At the ML-r²SCAN+SOC level, C$_{12}$H$_{16}$ClNO$_{3}$ (No. 23) shows a r2SCAN gap with the coupling of 3.82 eV. According to ML-r²SCAN+SOC, Zr$_{2}$CaTeO$_{8}$ (No. 65) has a r2SCAN gap with the coupling of 2.78 eV. According to ML-r²SCAN+SOC, MgAl2Se4 (I-4) has a r2SCAN gap with the coupling of 3.30 eV. According to ML-r²SCAN+SOC, H$_{11}$C$_{15}$IN$_{2}$ (No. 38) has a r2SCAN gap with the coupling of 2.36 eV. According to ML-r²SCAN+SOC, BiLaO$_{3}$ (No. 14) has a r2SCAN gap with the coupling of 2.69 eV. According to ML-r²SCAN+SOC, Te3H8CaNO7P (P21, #4) has a r2SCAN gap with the coupling of 3.01 eV. According to ML-r²SCAN+SOC, Ba$_{3}$Pt$_{3}$O$_{12}$B$_{2}$ (No. 2) has a r2SCAN gap with the coupling of 1.42 eV. At the ML-r²SCAN+SOC level, C$_{10}$H$_{10}$Cl$_{2}$N$_{2}$OLa (No. 2) shows a r2SCAN gap with the coupling of 3.20 eV. At the ML-r²SCAN+SOC level, Cs$_{2}$OSeCl$_{4}$ (No. 63) shows a r2SCAN gap with the coupling of 3.26 eV. At the ML-r²SCAN+SOC level, BiTbCaSrO$_{6}$ (No. 19) (remark: 4f levels left out) shows a r2SCAN gap with the coupling of 2.79 eV. According to ML-r²SCAN+SOC, C$_{6}$H$_{2}$N$_{6}$O$_{2}$ (No. 14) has a r2SCAN gap with the coupling of 2.87 eV. According to ML-r²SCAN+SOC, Li2SrAg2Sb2 (R-3m) has a r2SCAN gap with the coupling of 0.17 eV. According to ML-r²SCAN+SOC, TlSc$_{3}$YCs$_{3}$H$_{8}$Cl$_{8}$ (No. 123) has a r2SCAN gap with the coupling of 2.27 eV. At the ML-r²SCAN+SOC level, Cu$_{3}$Li$_{2}$Rb$_{10}$P$_{5}$S$_{20}$ (No. 160) shows a r2SCAN gap with the coupling of 2.21 eV. According to ML-r²SCAN+SOC, GaRa$_{2}$SbS$_{5}$ (No. 62) has a r2SCAN gap with the coupling of 2.68 eV. According to ML-r²SCAN+SOC, Sn$_{7}$Pt$_{3}$O$_{20}$ (No. 136) has a r2SCAN gap with the coupling of 1.25 eV.